Neural-network predictions for possibly hypothetical materials:

formula  space group  system  theory  remark  result
CaPtP2O7  P21/c  (010) surface, from the bulk band edges  ML-r2SCAN+U  -  ionization energy 5.92 eV
Hg0.375Zn0.625Se/In0.9375Ga0.0625P on InP(001)  -  -  ML-HSE06 + spin-orbit coupling  this method failed a lab check  electron barrier from the first layer into the second 0.38 eV
TiO<sub>2</sub> (101) (rutile structure)–Ru (0001) interface  -  -  ML-r2SCAN+rVV10 with HSE06 band edges  -  electron barrier 0.75 eV
InAlAs (81.25% In)/InGaP (37.5% In) heterojunction (substrate: GaAs(001))  -  -  ML-HSE06 + spin-orbit coupling  this method failed a lab check  hole barrier from the first layer into the second 0.62 eV
β-Al<sub>1.25</sub>In<sub>0.5</sub>Ga<sub>0.25</sub>O<sub>3</sub>/β-Al<sub>0.25</sub>In<sub>0.25</sub>Ga<sub>1.5</sub>O<sub>3</sub> heterojunction (substrate: β-Ga<sub>2</sub>O<sub>3</sub>(010))  -  -  an ML model of a dielectric-dependent hybrid + spin-orbit coupling  this method failed a lab check  electron barrier from the first layer into the second -0.41 eV
Al (110)/KTbS<sub>2</sub> (10-14) interface  -  -  ML-r2SCAN+rVV10  this method failed a lab check  work of separation 0.65 J/m²
GaAsSb (87.5% Sb)/AlAsSb (37.5% Sb) heterojunction (substrate: GaSb(001))  -  -  ML-HSE06 + spin-orbit coupling  this method failed a lab check  electron barrier from the first layer into the second 0.21 eV
amorphous Si<sub>11</sub>Se<sub>48</sub>S<sub>41</sub>  -  -  ML-r2SCAN meta-GGA  a learned potential made the glass  static dielectric constant 5.88
Ti<sub>2</sub>SnO<sub>5</sub>  Fm-3, No. 202  -  ML-r2SCAN+rVV10  -  predicted band gap 1.05 eV
LaHfCo  P4/nmm  (212) surface  ML-r2SCAN meta-GGA  -  surface energy 1.23 J/m²
Al<sub>3</sub>Mn/HfSiO<sub>4</sub> gate stack, with 7 interfacial O atoms per nm²  -  -  ML-r2SCAN meta-GGA  a learned potential made the glass; this method failed a lab check  effective work function 3.86 eV
1L-WS<sub>2</sub> in contact with Zr (0001)  -  -  ML-r2SCAN+rVV10  -  unrelaxed work of separation 2.49 J/m²